LaCuGa3 in I4mm, (110) surface by ML-r²SCAN → work function 3.77 eV
Ba3IrPt in R-3m, (10-14) face by ML-r²SCAN → work function 2.34 eV